These calculated values have been blurred a little, so none is exact

{"compound": "O4 Si1 Zr1", "space_group": "I4₁/amd, No. 141", "system": "diffusion of interstitial Br, zircon-type, q = +1", "method": "approximate HSE06", "migration energy along [0 0 1] [eV]": 0.46}
{"compound": "As2 Ga1 In1", "space_group": "P-4m2, No. 115", "system": "diffusion of interstitial Ag, ordered zinc-blende, q = +1", "method": "approximate HSE06", "3D migration energy barrier Em [eV]": 0.61}
{"compound": "Cu2 O1", "space_group": "Pn-3m, No. 224", "system": "complex formed by a Mg-on-Cu substitution and a Cl-on-O substitution", "method": "approximate HSE06", "remark": "Cl_O–Mg_Cu can rearrange into a lower defect; the host may rearrange around Cl_O(-1)", "E_bind (positive means attraction) for Cl_{O}⁻ + Mg_{Cu}⁰ → (Cl_{O}–Mg_{Cu})⁻ [eV]": 0.79}
{"compound": "wurtzite GaN", "space_group": "P6₃mc, No. 186", "system": "complex formed by a Ge-on-Ga substitution and a F-on-N substitution", "method": "approximate HSE06", "E_bind (positive means attraction) for neutral pair from neutral constituents [eV]": 1.01}
{"compound": "wurtzite ZnO", "space_group": "P63mc", "system": "Li on Zn's site next to Sn on Zn's site", "method": "approximate HSE06", "remark": "Li_Zn probably holds its hole too weakly here", "E_bind (positive means attraction) for Li_{Zn}⁻ + Sn_{Zn}²⁺ → (Li_{Zn}–Sn_{Zn})⁺ [eV]": 0.66}
{"compound": "4H-SiC", "system": "complex formed by a Ga-on-Si substitution and a Ga-on-Si substitution", "method": "approximate HSE06", "charge-state transition level (0/-) referenced to the VBM [eV]": 0.49}
{"compound": "cubic BAs", "space_group": "F-43m, No. 216", "system": "complex formed by a Si-on-B substitution and an As-on-B antisite defect", "method": "approximate HSE06", "charge-state transition level (0/-) referenced to the VBM [eV]": 1.5}
{"compound": "alpha-quartz SiO₂", "space_group": "P3₂21, No. 154", "system": "complex formed by a Mg-on-Si substitution and an As-on-Si substitution", "method": "approximate HSE06", "E_bind (positive means attraction) for Fermi energy at mid-gap [eV]": 2.73}
{"compound": "AlN", "space_group": "P63mc", "system": "Ga migration by the interstitial mechanism, wurtzite, charge +3", "method": "approximate r2SCAN", "ΔEm for migration in the (0 0 1) plane [eV]": 1.72}
{"compound": "diamond cubic Si", "system": "complex formed by P at a substitutional site and Bi at a substitutional site", "method": "approximate HSE06", "E_bind (positive means attraction) for Fermi energy at the valence band edge [eV]": -0.32}
{"compound": "α-Al₂O₃", "system": "complex formed by an Y-on-Al substitution and a Ge-on-Al substitution", "method": "approximate HSE06", "E_bind (positive means attraction) for neutral pair from neutral constituents [eV]": 1.01}
{"compound": "InGaZnO4", "space_group": "P2/m", "system": "Ga on Zn's site next to Zn on Ga's site, an ordered alloy", "method": "approximate HSE06", "E_bind (positive means attraction) for Ga_{Zn}⁺ + Zn_{Ga}⁰ → (Ga_{Zn}–Zn_{Ga})⁺ [eV]": -0.17}
{"compound": "monoclinic Ga₂O₃", "system": "complex formed by a C-on-O substitution and an Al-on-Ga substitution", "method": "approximate HSE06", "E_bind (positive means attraction) for Al_{Ga}⁰ + C_{O}⁻ → (Al_{Ga}–C_{O})⁻ [eV]": -0.42}
{"compound": "ceria (CeO2)", "space_group": "Fm-3m", "system": "Sc on Ce's site", "method": "approximate HSE06", "remark": "the host may rearrange around Sc_Ce(+1); the host may rearrange around Sc_Ce(+2)", "charge-state transition level (2+/+) referenced to the VBM [eV]": 1.06}
{"compound": "monoclinic HfO₂", "system": "complex formed by a W-on-Hf substitution and a Sn-on-Hf substitution", "method": "approximate HSE06", "charge-state transition level (0/2-) referenced to the VBM [eV]": 4.26}
{"compound": "hexagonal BN", "system": "complex formed by a N-site vacancy and an O-on-N substitution", "method": "approximate HSE06", "remark": "O_N–v_N(+1) has rearranged away from the named sites; O_N–v_N can rearrange into a lower defect", "E_bind (positive means attraction) for neutral pair from neutral constituents [eV]": -0.67}
{"compound": "Hf1 O4 Zr1", "space_group": "Pc, No. 7", "system": "complex formed by a Ga-on-Hf substitution and an Al-on-Zr substitution, alloy with ordered site occupancy", "method": "approximate HSE06", "remark": "the host may rearrange around Al_Zr–Ga_Hf(+1); the host may rearrange around Al_Zr–Ga_Hf(0)", "charge-state transition level (+/0) referenced to the VBM [eV]": 0.65}
{"compound": "monoclinic ZrO2", "space_group": "P21/c", "system": "Al on Zr's site next to Ge on Zr's site", "method": "approximate HSE06", "charge-state transition level (-/3-) referenced to the VBM [eV]": 3.8}
{"compound": "CaF2", "space_group": "Fm-3m", "system": "La on Ca's site next to a vacancy of Ca", "method": "approximate HSE06", "remark": "the host may rearrange around v_Ca(0)", "E_bind (positive means attraction) for neutral pair from neutral constituents [eV]": 7.6}
{"compound": "bixbyite Y₂O₃", "system": "complex formed by a Si-on-Y substitution and a Si-on-Y substitution", "method": "approximate HSE06", "remark": "the host may rearrange around Si_Y–Si_Y(0)", "E_bind (positive means attraction) for Si_{Y}⁻ + Si_{Y}⁺ → (Si_{Y}–Si_{Y})⁰ [eV]": 0.92}
{"compound": "2H-MoS2", "space_group": "P63/mmc", "system": "Cl on S's site next to a vacancy of S", "method": "approximate HSE06", "remark": "Cl_S–v_S(+1) has its parts in two layers", "charge-state transition level (+/0) referenced to the VBM [eV]": 0.55}
{"compound": "CdTe", "space_group": "F-43m", "system": "Cl migration by the vacancy mechanism, zinc-blende, on Te's site, paired with a vacancy of Te, charge +1", "method": "approximate r2SCAN", "remark": "The lowest form's or the saddle's largest moves, in the smaller cell and then in HSE06, add up to over 0.8 Å, so HSE06's value is less sure", "3D migration energy barrier Em [eV]": 1.52}
{"compound": "α-SnO", "space_group": "P4/nmm", "system": "Ga on Sn's site next to K on Sn's site", "method": "approximate HSE06", "E_bind (positive means attraction) for Ga_{Sn}⁻ + K_{Sn}⁻ → (Ga_{Sn}–K_{Sn})²⁻ [eV]": 0.22}
{"compound": "Ge1 O2", "space_group": "P3₁21, No. 152", "system": "diffusion of interstitial Hf, α-quartz, q = +4", "method": "approximate r2SCAN", "migration energy along [0 0 1] [eV]": 1}